Machine-learning estimates for real and hypothetical materials

[ML-r2SCAN+rVV10] Ti₃SiC₂(0001) on Pd₂B(110) (remark: this method failed a lab check): work of separation (WoS) = 4.09 J m⁻²
[ML-r2SCAN+rVV10] In₀.₃₅Sn₀.₃₁Ge₀.₂Ga₀.₁₄O₁.₇₅₅ glass (remark: a learned potential made the glass): modulus of elasticity = 108 GPa
[ML-DFT-r2SCAN] SiBLaOxNy glass (Si:B:La = 62:23:15, O:N = 72:28) (remark: a learned potential made the glass): low-frequency dielectric constant = 7.9
[ML-r2SCAN with HSE06's shift] La₀.₃₃Si₀.₂₄Mg₀.₂₂Y₀.₂₁O₁.₅₁ glass (remark: a learned potential made the glass; this method failed a lab check): estimated band gap energy by the Tauc method = 5.76 eV
[an ML model of the study of a defect (r2SCAN+rVV10, against HSE06's band edges)] CsSc₃Te₅ [No. 11], interstitial P (remark: further charges may be stable): ΔHf of the defect at EF = E_VBM + Eg/2 in its most favorable growth limit = 1.64 eV
[ML-r2SCAN+rVV10] MgZnSi2F12 [Cmc21]: shear modulus = 33.4 GPa
[ML-r2SCAN+rVV10] CdZnGe₂Sb₄ [No. 4]: formation energy from the elements = 0.00 eV atom⁻¹
[ML-DFT-r2SCAN] Y₂AuSc (331) surface [No. 225]: surface energy γ = 1.06 J m⁻²
[ML-DFT-r2SCAN] Si₀.₇₅B₀.₁₃Al₀.₁₂O₁.₈₇₅ glass (remark: a learned potential made the glass): low-frequency dielectric constant = 3.96
[ML-RPBE] MgMn₆Sn₆ (0001) surface [No. 191]: RPBE adsorption energy of S = -1.54 eV
[ML-r2SCAN+rVV10 with HSE06 band edges] W(110) on Ca-ended CaSnO3(010) (orthorhombic perovskite structure): n-type Schottky barrier height = 0.04 eV
[ML-DFT-r2SCAN] RuAl on amorphous Al2O3 (remark: a learned potential made the glass; this method failed a lab check): effective work function (EWF) = 4.01 eV